# A fitted model's guesses for materials that may not exist

BaO (P4/nmm, #129), Ca(Ba) center | ML-HSE06 (remark: further charges may be stable) | E(0/+1) - E_VBM: 0.26 eV
LiY3HfSe2S5 (P-1, #2), Y(Li) center | ML-HSE06 (remark: further charges may be stable) | E(0/+1) - E_VBM: 2.34 eV
InSiTe3 (P-31m, #162), F(Te) center | ML-DD-RSH-CAM (remark: further charges may be stable) | E(0/+1) - E_VBM: 1.04 eV
Ra4CuSi3PdO13 (P-1, #2), Si(Cu) center | ML-DD-RSH-CAM (remark: further charges may be stable) | E(0/+1) - E_VBM: 3.28 eV
CdGeN2 (I-42d), interstitial H | ML-DD-RSH-CAM (remark: further charges may be stable) | E(0/+1) - E_VBM: 2.26 eV
AgAlO2 (R-3m, #166), S(O) center | ML-r2SCAN with HSE06 band edges (remark: further charges may be stable) | E(0/+1) - E_VBM: 0.32 eV
Ca4Ta2O9 (P21/c, #14), W(Ta) center | ML-DD-RSH-CAM (remark: further charges may be stable) | E(0/+1) - E_VBM: 4.68 eV
ordered Hg0.75Zn0.25S (P-43m, #215), F(S) center | ML-HSE06 (remark: further charges may be stable) | E(0/+1) - E_VBM: 1.03 eV
AlN (F-43m, #216), Te(N) center | ML-r2SCAN with HSE06 band edges (remark: further charges may be stable) | E(0/+1) - E_VBM: 4.31 eV
Ba2Cd3Si5Ag10Se20 (P-1, #2), H(i) center | ML-HSE06 (remark: further charges may be stable) | E(0/+1) - E_VBM: 0.89 eV
ZnSnAs2 (I-42d, #122), V(As) center | ML-DD-RSH-CAM (remark: further charges may be stable) | E(0/+1) - E_VBM: 0.41 eV
SrTiN2 (P4/nmm, #129), H(i) center | ML-HSE06 (remark: further charges may be stable) | E(0/+1) - E_VBM: 1.96 eV
TiGe2O6 (Pbcn), Ge vacancy | ML-r2SCAN with HSE06 band edges (remark: further charges may be stable) | E(0/+1) - E_VBM: 1.28 eV
MgGeP2 (I-42d), interstitial P | ML-r2SCAN with HSE06 band edges (remark: further charges may be stable) | E(0/+1) - E_VBM: 0.84 eV
SrGaSnH (P3m1, #156), V(H) center | ML-r2SCAN with HSE06 band edges (remark: further charges may be stable) | E(0/+1) - E_VBM: 0.38 eV
Nb2O5 (Cmmm, #65), Cl(O) center | ML-HSE06 (remark: further charges may be stable) | E(0/+1) - E_VBM: 3.22 eV
BeSiP2 (I-42d), Cu on Be's site | ML-HSE06 (remark: further charges may be stable) | E(0/+1) - E_VBM: 0.01 eV
GeSiO4 (P3121), F on O's site | ML-HSE06 (remark: further charges may be stable) | E(0/+1) - E_VBM: 4.40 eV
ZrS2 (R-3m, #166), Ta(Zr) center | ML-HSE06 (remark: further charges may be stable) | E(0/+1) - E_VBM: 1.39 eV
Rb2Ag4S3 (C2/m), Sr on Rb's site | ML-HSE06 (remark: further charges may be stable) | E(0/+1) - E_VBM: 0.86 eV
Si3P4 (P-43m, #215), Ge(P) center | ML-HSE06 (remark: further charges may be stable) | E(0/+1) - E_VBM: 0.40 eV
Ga4GeSb2Te (I-42m, #121), Si(Ga) center | ML-HSE06 (remark: further charges may be stable) | E(0/+1) - E_VBM: 0.90 eV
La2ScCrSe6 (P21/c, #14), Zn(Sc) center | ML-r2SCAN with HSE06 band edges (remark: further charges may be stable) | E(0/+1) - E_VBM: 0.03 eV
Ga3O3(PO4) (R3m, #160), vanadium replacing Ga | ML-HSE06 (remark: further charges may be stable) | E(0/+1) - E_VBM: 2.78 eV
AgLi2AsS4 (I-42m, #121), Sr(Ag) center | ML-HSE06 (remark: further charges may be stable) | E(0/+1) - E_VBM: 2.06 eV
MgZn2S3 (Imm2, #44), Al(Zn) center | ML-r2SCAN with HSE06 band edges (remark: further charges may be stable) | E(0/+1) - E_VBM: 3.63 eV
KLiSn2Te3 (P4/nmm, #129), Sn(K) center | ML-HSE06 (remark: further charges may be stable) | E(0/+1) - E_VBM: 0.61 eV
Cd3BeS4 (P-43m, #215), In(Cd) center | ML-HSE06 (remark: further charges may be stable) | E(0/+1) - E_VBM: 2.73 eV
HgGa4As4Se (R3m, #160), V(Ga) center | ML-r2SCAN+rVV10 with HSE06 band edges (remark: further charges may be stable) | E(0/+1) - E_VBM: 0.25 eV
LuVO4 (I41/a), W on V's site | ML-DD-RSH-CAM (remark: further charges may be stable) | E(0/+1) - E_VBM: 3.92 eV
CaMg2Bi2 (P-3m1, #164), Te(Bi) center | ML-HSE06 (remark: further charges may be stable) | E(0/+1) - E_VBM: 1.07 eV
Ga2S3 (P61), Si on Ga's site | ML-r2SCAN with HSE06 band edges (remark: further charges may be stable) | E(0/+1) - E_VBM: 2.26 eV